formula; method; interfacial energy γ [J/m^2]
Hf2Si on top of InP (110); ML-r2SCAN meta-GGA; 0.4
ZrGe2 on top of SiGe (100); ML-r2SCAN meta-GGA; 1.0
YIr2 on top of Ga2AsP (001); ML-r2SCAN meta-GGA; 0.3
Fe3Si on top of Si (100), with segregated Y; ML-r2SCAN meta-GGA; 1.6
AuGa2 on top of Cd2SeTe (001); ML-r2SCAN meta-GGA; 0.5
Ir on AlGaAs2(110); ML-r2SCAN meta-GGA; 0.8
Ti2Cu3 on top of AlN (0001); ML-r2SCAN meta-GGA; 1.8
ZrIr3 on top of InAs (110); ML-r2SCAN meta-GGA; 0.8